Surrogate-model predictions (not first-principles results):

Calculations on sodium molybdenum oxide (Na4MoO5) [P-1, #2] with ML-r2SCAN+rVV10, averaged at 300 K yield a mean hole effective mass mh* of 14 m_0.